Estimates, from a fitted model

Each compound, then its ML-estimated band-gap energy [eV]
DyAl18Sb16As3 1.3
SbS2F 2.1
Rb3Ca2Ir2F15 2.3
Ho3Mg0.5Si0.97Ge0.03S7 2.7
Ba3Sm2(AsS4)4 2.5
LuIn2.98P0.02S6 1.4
Cs3NiH5 3.2
Ga2O2.4C0.6 3.8
Li2Al2Ga6SnAs10 1.4
tetragonal K2TeCl4 (P4/mmm, tetragonal) 2.4
TlTe2 0.55
Ga0.98Al0.02N 3.4
orthorhombic NaSc(SO3)2 (Pnma, orthorhombic) 5.8
LiErCu6O8 1.3
Sb12TiO20 3.1
Sr0.7Ba6.3Sn5S15 2.3